Estimates, from a fitted model

ML-estimated characteristic Debye temperature [kelvin]:
Nb0.75Ta0.25 | 257
Re1.9Si3Mo3.1 | 385
CaP12Pt4Ru4Ta3 | 357
Mg5Rh | 362
CuGaHf | 327
NdNi0.6984Ga0.0216Bi2.14 | 184
BaGe2S4Sn | 220
Ga3PSr | 295